Machine-learning estimates, not calculations

SnS(100) [Pnma] on top of CuBr(110) [F$\bar{4}$3m] by ML-predicted r2SCAN+rVV10 → W$_{sep}$ 0.26 J/m^2